Estimates, from a fitted model

For each compound: ML-estimated polycrystalline Young's modulus [GPa]; ML-estimated melting point T_m [kelvins]
zirconium silver selenide ZrAgSe2: 64 1500
W2CuB: 339 2100
C4HfPtVZr: 301 2400
zirconium aluminum oxide Zr4AlO3: 218 2200
SrFeNiSb2: 67 1200
tantalum vanadium carbide Ta0.23V0.77C: 473 3200
CuOSbTe: 53 970
Ni2GaC: 158 1200